Output of a DFT surrogate for known or invented materials:

When Si on Mg's site in Cu2MgSiS4 (I-42m) (in the growth that favours it most) is calculated with ML-r2SCAN+rVV10 with HSE06 band edges (remark: further charges may be stable), the formation energy with Fermi level in mid gap is 2.4 eV. We ran ML-r2SCAN with HSE06 band edges on Cs on P's site in CsGaP (C2/m) (in the growth that favours it most) (remark: further charges may be stable) and found that its formation energy with Fermi level in mid gap is 2.7 eV. We ran ML-r2SCAN with HSE06 band edges on a Cl-for-O substitution in LiGa<sub>3</sub>Ge<sub>2</sub>O<sub>8</sub>F<sub>2</sub> (C2/c) (in the growth that favours it most) (remark: further charges may be stable) and found that its formation energy with Fermi level in mid gap is 1.0 eV. When Al on Zn's site in Zn3SiSn2As6 (C2/m) (in the growth that favours it most) is calculated with ML-r2SCAN with HSE06 band edges (remark: further charges may be stable), the formation energy with Fermi level in mid gap is 0.3 eV.